These calculated values have been blurred a little, so none is exact.

Entry for Au_i diffusion in monoclinic HfO2 (P2_1/c, -1 charge state) (remark: The r2SCAN search in 96 sites also met a path whose top is at only about 1.6 eV): approximate HSE06 Em in the (1 0 0) plane = 2.2 eV.
For a system consisting of B migration by the interstitial mechanism in La2O3 (P-3m1, hexagonal, charge +3) (remark: The lowest form's or the saddle's largest moves, in the smaller cell and then in HSE06, add up to over 0.8 Å, so HSE06's value is less sure), the approximate HSE06 Em in the (0 0 1) plane is about 1.41 eV.
The Em in the (0 0 1) plane obtained with approximate r2SCAN for vacancy-mediated Sb diffusion on the Si sublattice in 4H-SiC (P6_3mc, +1 charge state, unpaired electrons: 2) is 5.9 eV.
Note that the approximate r2SCAN Em in the (0 1 0) plane for Sb_i diffusion in ordered ferroelectric Hf0.5Zr0.5O2 (Pc, +5 charge state) (remark: The r2SCAN search in the smaller supercell gave a path whose top lies 0.3 eV above this path's highest saddle in that same cell; In r2SCAN the search met a form with two or more host atoms on other elements' sites, 2.4 eV under the path's top) is about 2.7 eV.
Going by approximate HSE06, the migration barrier Em in the [0 0 1] direction for Cr_i diffusion in orthorhombic Si2N2O (Cmc2_1, +1 charge state, unpaired electrons: 5) should be about 0.75 eV.
The value we adopt for the approximate r2SCAN Em in the (0 0 1) plane of vacancy-mediated Se diffusion on the S sublattice in bulk 2H-MoS2 (P6_3/mmc, neutral) (remark: At the highest saddle the closed shell isn't the lowest electronic state; If the spin changes on the way, to 2 unpaired electrons, the barrier in r2SCAN could be as low as 2.49 eV; If the spin changes on the way, to 2 unpaired electrons, the barrier in HSE06 could be as low as 2.41 eV) is about 2.7 eV.
Within approximate HSE06, the migration barrier for 3D diffusion for As_i diffusion in zinc-blende InP (F-43m, +1 charge state) (remark: The lowest form's or the saddle's largest moves, in the smaller cell and then in HSE06, add up to over 0.8 Å, so HSE06's value is less sure) comes to about 0.93 eV.
Based on approximate r2SCAN, the migration barrier for 3D diffusion for Ge_i diffusion in zinc-blende GaAs (F-43m, +2 charge state) is estimated at 1.17 eV.
In the case of Ru_i diffusion in rutile TiO2 (P4_2/mnm, +2 charge state) (remark: The test that the top is a first-order saddle didn't settle), the migration barrier Em in the [0 0 1] direction from approximate r2SCAN is 3.12 eV.
Property: Em in the (0 0 1) plane; system: Mg_i diffusion in hexagonal BN (P6_3/mmc, +2 charge state); approximate r2SCAN value: 0.71 eV.
The short answer is that the approximate HSE06 migration barrier for 3D diffusion for Mg migration by the interstitial mechanism in LaAlO3 (R-3c, rhombohedral, charge +2) (remark: 2 of the search's elastic bands or relaxations gave no result, which could hide a lower path) is 0.2 eV.
For Na_i diffusion in corundum Al2O3 (R-3c, +1 charge state), approximate r2SCAN gives the Em in the (0 0 1) plane as about 2.94 eV.
For F migration by the interstitial mechanism in HfSiO4 (I41/amd, zircon-type, charge -1), approximate r2SCAN gives the migration barrier Em in the [0 0 1] direction as 0.1 eV.
Checked the approximate r2SCAN migration barrier Em in the [0 0 1] direction for Ti_i diffusion in zircon-type HfSiO4 (I4_1/amd, +4 charge state) (remark: r2SCAN's barrier changed by +0.55 eV from the smaller supercell to the larger, so it may not be converged in the cell's size) and got about 1.05 eV.
Density functional theory with approximate HSE06 puts the Em in the (0 0 1) plane for Fe_i diffusion in hexagonal BN (P6_3/mmc, +1 charge state, unpaired electrons: 3) at about 0.6 eV.
At the approximate r2SCAN level, the migration barrier for 3D diffusion for Ca_i diffusion in ordered zinc-blende Si0.5Ge0.5 (F-43m, +2 charge state) is 0.88 eV.
If approximate r2SCAN is used for vanadium migration by the interstitial mechanism in SnO2 (P42/mnm, rutile, charge +3, unpaired electrons: 2), the resulting migration barrier Em in the [0 0 1] direction is about 0.37 eV.
Next is vacancy-mediated F diffusion on the O sublattice in β-Ga2O3 (C2/m, +1 charge state), where approximate HSE06 puts the migration barrier Em in the [0 1 0] direction at 3.74 eV.
